crystal  space group  theory  vibrational free energy (1000 K) [meV/atom]
Mg2TiRuO7  #4  ML-r²SCAN  -182
FrGaS2  C2/c  ML-r2SCAN+rVV10  -446
Ba6Ca2Al5Zn2In6  P-3m1  ML-r²SCAN  -503
Sr2OTe  #129  ML-r2SCAN+rVV10  -423
Sr3V2Si2  #71  ML-r²SCAN  -404
Na3Sn10Bi3S18  #14  ML-r²SCAN  -442
Sc2Se2S  #71  ML-r2SCAN+rVV10  -367
BaSnF4 (barium tetrafluorostannate)  #88  ML-r²SCAN  -396
CdS2  Pa-3  ML-r²SCAN  -388
LiF (lithium fluoride)  -  ML-r²SCAN  -201
Bi2Ga4S9  #11  ML-r2SCAN+rVV10  -366
Ag3PS4 (silver thiophosphate)  #31  ML-r²SCAN  -421